Estimates, from a fitted model

ML-estimated tensile modulus [GPa]
Lu$_{0.9}$Fe$_{5.64}$Mo$_{0.36}$Sn$_{6}$ intermetallic | 160
HfTaNbTiRuC5 | 410
P4Ir3 | 320
VGeO | 180
Hf2SiGe | 210
Cr$_{2}$IO$_{8}$Ta | 210
cubic Ge$_{0.04}$I$_{0.96}$ (Im$\bar{3}$m, no. 229) | 13
Ho4Mg6In3P3O24 | 160
Cu$_{2}$PIO$_{8}$ | 80
Fe$_{11}$Ho$_{3}$Si$_{3}$O$_{24}$ | 150
SrTl3 | 37
titanium tantalum carbide Ti$_{0.1}$Ta$_{0.9}$C | 523
Cr2AuC | 210
HfNbTaZr$_{0.1}$Ti$_{0.9}$VC$_{5}$ | 460
Zr0.23W0.77C (Fm-3m) | 460
Zr3.95Hf0.05Co4Si7 | 270